Surrogate-model predictions

[surrogate r²SCAN+rVV10] film of In2O3(110) on YAlO3(001): work of separation (WoS) = 2.2 J m-2
[surrogate r²SCAN+rVV10] F-43m GaP(110) on Fm-3m Mg2Sn(110): work of separation (WoS) = 0.8 J m-2
[surrogate r²SCAN+rVV10] film of HfB2(10-11) on Ta3B2(110): work of separation (WoS) = 5.1 J m-2
[surrogate r²SCAN+rVV10] P63/mmc Ru(10-10) on Pnma ZrPtGe(001): work of separation (WoS) = 4.2 J m-2
[surrogate r²SCAN+rVV10] film of Zn2SnO4(010) [spinel (110)] on CaCl2(010): work of separation (WoS) = 1 J m-2
[surrogate r²SCAN+rVV10] I4/mcm Ta2B(001) on P4mm BaTiO3(100) (remark: this method failed a lab check: work of separation): work of separation (WoS) = 3.5 J m-2
[surrogate r²SCAN+rVV10] film of FeCo(110) on GdNbO4(110) (remark: this method failed a lab check: work of separation): work of separation (WoS) = 1.2 J m-2
[surrogate r²SCAN+rVV10] film of Bi4Se3(0001) on LaPd3(111): work of separation (WoS) = 1.4 J m-2
[surrogate r²SCAN+rVV10] film of Ni5Ge3(100) on hexagonal C(0001): work of separation (WoS) = 0.6 J m-2
[surrogate r²SCAN+rVV10] RuAl(110) on Sc2O3(110) (bixbyite structure) (remark: this method failed a lab check: a work of adhesion's change between two substrates): interfacial cleavage energy = 1.4 J m-2
[surrogate r²SCAN+rVV10] film of CuAl2(110) on TbAs(100): work of separation (WoS) = 1.4 J m-2
[surrogate r²SCAN+rVV10] Pm-3m VRh3(100) on C2/m Ni3Sn4(001): work of separation (WoS) = 3.8 J m-2
[surrogate r²SCAN+rVV10] Fm-3m Ir(111) on P42/mnm RuO2(101): work of separation (WoS) = 2.6 J m-2
[surrogate r²SCAN+rVV10] film of CaSO4(010) on SrO(100): work of separation (WoS) = 0.6 J m-2
[surrogate r²SCAN+rVV10] film of Sr2Nb2O7(010) on ZnF2(100): work of separation (WoS) = 0.8 J m-2
[surrogate r²SCAN+rVV10] R-3m Ba3V2O8(01-15) on P63/mmc MgMoN2(10-12): work of separation (WoS) = 1.2 J m-2